Surrogate-model predictions

Q: What does ML-r²SCAN give for F migration by the interstitial mechanism in TiO2 (P42/mnm) (rutile, charge -1)?
A: The migration barrier is 0.65 eV.

Q: What does ML-estimated r²SCAN give for the sodium–vacancy pair moving on the silicon sublattice in 3C-CSi (F-43m, no. 216) (+1 charge state)?
A: The migration barrier is 5.54 eV.

Task: estimate the ML-predicted r²SCAN result for the chlorine–vacancy pair moving on the oxygen sublattice in bixbyite In2O3 (Ia-3, no. 206) (+1 charge state).
Answer: migration barrier 2.65 eV

Q: What does surrogate r²SCAN give for the sulfur–vacancy pair moving on the selenium sublattice in SeZn (neutral)?
A: The migration barrier is 2.2 eV.